Machine-learning estimates, not calculations

Calculations on P substituting for Si beside Ge on the Zr site in zircon, ZrSiO4 with estimated HSE06 yield a charge-neutral pair binding energy of 1.63 eV.

Calculations on S replacing an O atom paired with Y substituting for Hf in monoclinic HfO2 with estimated HSE06 yield a binding energy (positive if they attract) (Fermi level at the host's own trapped hole's level) of 1.39 eV.

Calculations on Zn on Y's site next to interstitial H in bixbyite Y2O3 with ML-HSE06 yield a binding energy (positive if they attract) (Zn_Y(+1) + H_i(+1) → Zn_Y–H_i(+2)) of 0.38 eV.

With ML-estimated HSE06, we obtain for the 1NN complex of Ga occupying one Si site with a single B atom replacing Si in diamond cubic Si (space group Fd-3m) a binding energy of the neutral pair of 0.2 eV.

Calculations on substitutional Sc on the Ga site adjacent to K at an interstitial site in wurtzite GaN with estimated HSE06 yield a binding energy (positive if they attract) (Fermi level at mid-gap) of 0.15 eV.

Calculations on a nearest-neighbor pair of an extra, interstitial H atom and Bi substituting for C in 4H-SiC (space group P63mc) with ML-predicted HSE06 yield an energy lowering upon pairing, Bi_C(+1) + H_i(-1) → Bi_C–H_i(0) of 1.12 eV.

With surrogate HSE06, we obtain for the 1NN complex of one Se atom in place of a host O atom with Hf at a site normally held by Ga in β-Ga2O3 (space group C2/m) an energy released by the reaction Hf_Ga(+1) + Se_O(+4) → Hf_Ga–Se_O(+5) of -1.45 eV.

With surrogate HSE06, we obtain for a nearest-neighbor pair of a carbon interstitial and an aluminum atom occupying a silicon site in β-Si3N4 a binding energy with the Fermi level at the conduction band's bottom of -0.88 eV.

With ML-HSE06, we obtain for the first-neighbour pair formed by a vacancy on the Se sublattice and substitutional Mg on the W site in 2H-WSe2 a neutral binding energy of 1.43 eV.

Calculations on a nearest-neighbor pair of a N_i interstitial and an As_O substitution in Hf0.5Zr0.5O2 in hafnia's polar orthorhombic form, with Hf and Zr in alternate (001) planes with ML-estimated HSE06 yield a binding energy at E_F = mid-gap of 0.85 eV.

With ML-predicted HSE06, we obtain for the 1NN complex of F on the Te sublattice with Si substituting for Cd in zinc-blende CdTe (space group F-43m) a binding energy when E_F lies at the conduction band's bottom of 1.12 eV.

Calculations on the first-neighbour pair formed by the Mo-on-In substitution and an interstitial F atom in zinc-blende InP with surrogate HSE06 yield a binding energy evaluated at the valence band's top of 0.36 eV.